crystal, symmetry, theory, incompressibility [GPa]
Ni14RhCu, "Amm2, orthorhombic", ML-r2SCAN meta-GGA, 211